Assume the ML-estimated electron affinity EA of ZnHgC3.96Sn0.04Se4N4 is 3.33 eV.